Machine-learning estimates, not calculations

Q: What does surrogate r2SCAN+rVV10 give for TaNi₃(100)/Ag₃Sn(100)?
A: The work of separation is 2.87 J/m².

Q: What does surrogate r2SCAN+rVV10 give for NdMg₂(111)/ZrTe₃(101̄)?
A: The work of separation is 2.04 J/m².

Q: What does surrogate r2SCAN+rVV10 give for WN(101̄0)/RuO₂(101)?
A: The work of separation is 2.08 J/m².

Task: estimate the surrogate r2SCAN+rVV10 result for W₂B(001)/Bi₂Al₄O₉(100) (remark: this method failed a lab check: work of separation).
Answer: work of separation 0.76 J/m²